Rough figures, taken from calculations and perturbed at random

With approximate HSE06, we obtain for one Ti atom in place of a host Hf atom in the first coordination shell of the O monovacancy in monoclinic HfO2 a binding energy (attraction positive) for Ti_Hf(0) + v_O(+2) → Ti_Hf–v_O(+2) of 0.47 eV.
Calculations on C on the N site paired with a vacancy on the N site in BN (F-43m) with approximate HSE06 (remark: C_N–v_N can rearrange into a lower defect) yield a ε(+2/+1) measured down from the conduction band edge of 4.82 eV.